Surrogate-model predictions for possibly hypothetical materials

| Formula | Symmetry | Method | Electrical resistivity times electron mean free path (ρ·λ) for transport along the best axis [×10⁻¹⁶ Ω m²] |
|---|---|---|---|
| monoclinic Y4GaSeS2 | No. 10 | ML-r²SCAN | 20.7 |
| tetragonal YTa2Cu3 | No. 123 | ML-r²SCAN | 10.7 |
| trigonal Zr8B6Pd6C3N4 | No. 156 | ML-r²SCAN | 16.4 |
| Ca4Zn3Sn | Pmm2 | ML-r²SCAN | 11.6 |
| VRh5Al4 | P4/mmm | ML-r²SCAN | 19.1 |
| BaPt3Ga5 | Cmcm | ML-r²SCAN | 11.5 |
| hexagonal La2Ag7In12 | No. 174 | ML-r²SCAN | 15.7 |
| Ca4NiZn3 | Pmm2 | ML-r²SCAN | 11.0 |